Formula, Theory, Remark, Conduction band lineup (Si0.6875Ge0.1875Sn0.125 measured from Zn0.75Mg0.25Se) [eV]
Zn0.75Mg0.25Se/Si0.6875Ge0.1875Sn0.125 on Si0.25Ge0.75(001), ML-HSE06 with spin–orbit coupling, this method failed a lab check, -0.22